Rough figures, taken from calculations and perturbed at random

approximate HSE06 gives Be on Ga's site next to Ti on Ga's site in β-Ga2O3 [C2/m] a complex binding energy ((Be_Ga–Ti_Ga)• formed from Be_Ga× + Ti_Ga•, energy cost of separating the pair) of 0.15 eV.

approximate HSE06 gives the N_i–Si_Hf complex in monoclinic hafnium oxide [P21/c, #14] (remark: N_i can rearrange into a lower defect) a complex binding energy ((Si_Hf–N_i)′ formed from Si_Hf× + N_i′, energy cost of separating the pair) of 1.19 eV.

approximate HSE06 gives the Cr_i–Al_Si complex in silicon a complex binding energy ((Al_Si–Cr_i)× formed from Al_Si′ + Cr_i•, energy cost of separating the pair) of 0.48 eV.

approximate HSE06 predicts that the Li_i–Zn_Ga complex in gallium nitride has a complex binding energy (Fermi energy at the conduction band edge, energy cost of separating the pair) of 1.19 eV.